Machine-learning estimates, not calculations

Al on the La sublattice immediately neighbouring the B-on-Al substitution in rhombohedral LaAlO3 was studied in estimated HSE06 (remark: shallow levels aren't counted), where its energy of the +1/0 transition below the conduction band bottom equals 4.62 eV.

An extra, interstitial Na atom beside a Mo_Ga substitution in β-Ga2O3 was studied in ML-HSE06 (remark: shallow levels aren't counted), where its CBM-referenced depth of ε(+4/+3) equals 3.17 eV.